formula	symmetry	system	functional	formation energy of a pair of neighbouring anti-site defects [eV]
AgBaSeF	P4/nmm	Ag_Ba + Ba_Ag antisite pair, charge: 0	ML-r²SCAN	3.83
scandium technetium germanide (ScTcGe2)	Immm	Ge_Sc + Sc_Ge antisite pair, charge: 0	ML-r²SCAN	2.50
Ag2GdAlS4	P-3m1	Al and Gd on each other's sites, charge: 0	ML-r²SCAN	0.58
N2Ti2O7	Cmc21	N_Ti + Ti_N antisite pair, charge: 0	ML-r²SCAN	3.00
barium palladium bismuth germanide (BaPdBiGe2)	P4/nmm	Pd_Bi + Bi_Pd antisite pair, charge: 0	ML-r²SCAN	1.04
Th3Fe3P2Pd19	Ama2	Fe_Pd + Pd_Fe antisite pair, charge: 0	ML-r²SCAN	0.31
sodium vanadium oxide (Na3V3O8)	C2/c	Na/V site exchange, charge: 0	ML-r²SCAN+U	2.24
Nb3CP2	Immm	C and P on each other's sites, charge: 0	ML-r²SCAN	2.94
HfZrAu2 intermetallic	P4mm	Hf_Zr + Zr_Hf antisite pair, charge: 0	ML-r²SCAN	0.02
Cs6Ni3As2P4	Cmcm	Ni and Cs on each other's sites, charge: 0	ML-r²SCAN+rVV10	3.08
GeAs4S8	F-43m	As_Ge + Ge_As antisite pair, charge: 0	ML-r²SCAN+rVV10	1.05
TiV intermetallic	P6/mmm	Ti/V site exchange, charge: 0	ML-r²SCAN	0.40
ScFe3B4	Cmcm	B and Fe on each other's sites, charge: 0	ML-r²SCAN	3.24
sodium nickel vanadium oxide (NaNiVO4)	Pnma	Na_Ni + Ni_Na antisite pair, charge: 0	ML-r²SCAN	1.18
ScAl3FeIr3 intermetallic	I4/mmm	Ir_Fe + Fe_Ir antisite pair, charge: 0	ML-r²SCAN	0.02
NbV5Mo4	P4/mmm	Nb and V on each other's sites, charge: 0	ML-r²SCAN	0.04
scandium manganese silicide (Sc3Mn2Si9)	Immm	Si_Mn + Mn_Si antisite pair, charge: 0	ML-r²SCAN	1.93
zirconium silicide (ZrSi2)	Cmcm	Zr_Si + Si_Zr antisite pair, charge: 0	ML-r²SCAN	3.71
NbAsN	Pnma	As_Nb + Nb_As antisite pair, charge: 0	ML-r²SCAN	4.48
CaMg6Ga2 intermetallic	P4/mmm	Ga_Mg + Mg_Ga antisite pair, charge: 0	ML-r²SCAN	0.31
Hf3NiRh2 intermetallic	P4/mmm	Ni_Rh + Rh_Ni antisite pair, charge: 0	ML-r²SCAN	-0.05
radium lanthanum niobium oxide (Ra2LaNbO6)	P-3c1	Ra_La + La_Ra antisite pair, charge: 0	ML-r²SCAN	1.84
Sb2AlB2	Cmmm	Al_Sb + Sb_Al antisite pair, charge: 0	ML-r²SCAN	1.70
sodium palladium oxide (Na2PdO2)	Immm	Na_Pd + Pd_Na antisite pair, charge: 0	ML-r²SCAN	1.67
CuCr2S4	Fd-3m	Cu and Cr on each other's sites, charge: 0	ML-r²SCAN	1.37
titanium iron boride (Ti2FeB2)	P4/mbm	B_Fe + Fe_B antisite pair, charge: 0	ML-r²SCAN	3.66
Sc2Ni2Y intermetallic	P4/mbm	Ni_Y + Y_Ni antisite pair, charge: 0	ML-r²SCAN	2.52
Mg2RhGa	F-43m	Mg and Rh on each other's sites, charge: 0	ML-r²SCAN	0.83
ZnHf4C2N	P63/mmc	Hf_Zn + Zn_Hf antisite pair, charge: 0	ML-r²SCAN	3.61
rhodium sulfide (Rh3S8)	R-3	Rh_S + S_Rh antisite pair, charge: 0	ML-r²SCAN	3.89
Ca4Sb2O9	P-3c1	Sb and Ca on each other's sites, charge: 0	ML-r²SCAN	2.71
Ga2Si4O11	P-1	Ga_Si + Si_Ga antisite pair, charge: 0	ML-r²SCAN+rVV10	0.82